Surrogate-model predictions

estimated HSE06 predicts that a nearest-neighbor pair of an oxygen interstitial and a titanium atom occupying an indium site in CuAu-type InGaAs2 (an ordered alloy) has a binding energy in the neutral charge state of 0.39 eV.

ML-HSE06 predicts that interstitial H beside Be substituting for W in bulk 2H-WSe2 has a binding energy (positive if they attract) (Be_W(-1) + H_i(+1) → Be_W–H_i(0)) of 0.94 eV.

ML-HSE06 predicts that a single Ge atom replacing C immediately neighbouring a vacant C site in cubic diamond (C) has a charge-neutral pair binding energy of 6.32 eV.

ML-estimated HSE06 gives the first-neighbour pair formed by one O atom in an interstitial position and one Al atom in place of a host Hf atom in monoclinic HfO2 an energy lowering upon pairing, Al_Hf(-1) + O_i(0) → Al_Hf–O_i(-1) of 0.63 eV.

ML-predicted HSE06 gives antimony substituting for zirconium paired with a H_i interstitial in monoclinic ZrO2 (space group P21/c) a binding energy of the pair in charge state -2 of 0.04 eV.

surrogate HSE06 predicts that a complex of Ta substituting for La and interstitial N in rhombohedral LaAlO3 has a complex binding energy with E_F at the valence band's top of 0.01 eV.

estimated HSE06 predicts that the nearest-neighbour configuration of the Mn_i defect and a single Ge atom replacing Al in alpha-Al2O3 (space group R-3c) has a binding energy (positive if they attract) (Ge_Al(-1) + Mn_i(0) → Ge_Al–Mn_i(-1)) of 1.03 eV.

ML-estimated HSE06 gives In at a Si site next to Zn on the Si site in diamond cubic Si a binding energy (positive if they attract) (Fermi level at the valence band's top) of 1.47 eV.

estimated HSE06 predicts that a single Sb atom replacing Ga in the first coordination shell of one Al atom in place of a host Ga atom in zinc-blende GaAs (space group F-43m) has a stabilization energy of the pair in Al_Ga(0) + Sb_Ga(+2) → Al_Ga–Sb_Ga(+2) of -0.02 eV.

ML-HSE06 predicts that a nearest-neighbor pair of B in place of one Zn atom and As in place of one Zn atom in cubic ZnSe has an energy gain upon As_Zn(0) + B_Zn(+1) → As_Zn–B_Zn(+1) of 0.34 eV.

ML-HSE06 predicts that the Te_O-V_Ti complex in tetragonal SrTiO3 has a neutral binding energy of 0.95 eV.

ML-predicted HSE06 predicts that a complex of a Ca_Y substitution and a Zn_Y substitution in bixbyite Y2O3 has a charge-conserving binding energy for Ca_Y(0) + Zn_Y(+1) → Ca_Y–Zn_Y(+1) of 0.86 eV.

ML-estimated HSE06 gives the S_N substitutional defect paired with an interstitial Cr atom at nearest-neighbour distance in cubic BN a binding energy of the +1 complex of 0.39 eV.

ML-estimated HSE06 predicts that the nearest-neighbour pair of interstitial Co and Cd occupying one Ga site in zinc-blende GaP (space group F-43m) has a binding energy in the neutral charge state of 2.42 eV.

ML-estimated HSE06 predicts that the Na-on-Sn substitution directly beside substitutional Mg on the Sn site in rutile SnO2 (space group P42/mnm) has a binding energy of the complex formed via Mg_Sn(-2) + Na_Sn(-1) → Mg_Sn–Na_Sn(-3) of 0.32 eV.

surrogate HSE06 gives a complex of aluminum at a silicon site and a Re_Si substitution in β-Si3N4 a binding energy (positive if they attract) (Al_Si(-1) + Re_Si(-2) → Al_Si–Re_Si(-3)) of -0.99 eV.

ML-estimated HSE06 gives a Fe atom occupying an Al site paired with interstitial Fe in wurtzite AlN a fixed-charge binding energy for Fe_Al(-1) + Fe_i(+1) → Fe_Al–Fe_i(0) of 1.42 eV.

ML-predicted HSE06 predicts that an extra, interstitial Cu atom beside In in place of one Hf atom in HfSiO4 (space group I41/amd) has a neutral-state association energy of 6.4 eV.

ML-predicted HSE06 predicts that the N_O-V_N complex in sinoite (Si2N2O) has a binding energy (positive if they attract) (N_O(0) + v_N(+1) → N_O–v_N(+1)) of 0.4 eV.

estimated HSE06 gives a complex of indium in place of one zirconium atom and rhenium substituting for zirconium in zircon, ZrSiO4 a neutral complex dissociation energy of 3.81 eV.

ML-predicted HSE06 predicts that a C atom at an interstitial site beside a Ti atom occupying a Si site in 4H-SiC has a binding energy (positive if they attract) (Fermi level at the valence band's top) of 0.91 eV.

surrogate HSE06 gives a Mg_In substitution paired with an extra, interstitial O atom in c-In2O3 a binding energy (positive if they attract) (Fermi level at mid-gap) of 0.86 eV.

ML-predicted HSE06 gives Re at a site normally held by Zn next to interstitial F in crystalline InGaZnO4, with Ga and Zn ordered in rows an association energy for Re_Zn(+3) + F_i(-1) → Re_Zn–F_i(+2) of 1.24 eV.

ML-HSE06 gives a complex of an extra, interstitial Be atom and a N_i interstitial in alpha-quartz SiO2 (space group P3221) a reaction energy gain for Be_i(+2) + N_i(0) → Be_i–N_i(+2) of 0.79 eV.

ML-predicted HSE06 gives interstitial Si directly beside interstitial K in SiGe, ordered as zinc blende (the real alloy is random) a neutral binding energy of 0.54 eV.

surrogate HSE06 predicts that Li at an interstitial site paired with Ge occupying one Hf site at nearest-neighbour distance in HfZrO4 (space group Pc) (an ordered alloy) has a binding energy with the Fermi level at the host's own trapped hole's level of 0.22 eV.

ML-predicted HSE06 predicts that a complex of substitutional Mo on the Ga sublattice and a Cr atom at an interstitial site in β-Ga2O3 has a fixed-charge binding energy for Mo_Ga(0) + Cr_i(+1) → Mo_Ga–Cr_i(+1) of 0.45 eV.

estimated HSE06 predicts that the 1NN complex of interstitial Li with one Ca atom in place of a host Ce atom in fluorite CeO2 has a fixed-charge binding energy for Ca_Ce(0) + Li_i(+1) → Ca_Ce–Li_i(+1) of 0.51 eV.

ML-predicted HSE06 gives the Al_La-Sc_La pair in hexagonal La2O3 a complex binding energy, Al_La(0) + Sc_La(0) → Al_La–Sc_La(0) of 0.2 eV.

ML-predicted HSE06 predicts that Si on Cd's site next to interstitial N in zinc-blende CdTe (space group F-43m) has a stabilization energy of the pair in Si_Cd(+2) + N_i(-1) → Si_Cd–N_i(+1) of 1.31 eV.

estimated HSE06 gives a chromium atom at an interstitial site paired with a potassium atom at an interstitial site in wurtzite ZnO a binding energy (positive if they attract) (Cr_i(0) + K_i(+1) → Cr_i–K_i(+1)) of 0.2 eV.

ML-HSE06 predicts that the nearest-neighbour pair of Sc at a site normally held by Ca and Zr at a site normally held by Ca in CaF2 (space group Fm-3m) has a binding energy with pair and constituents neutral of 0.56 eV.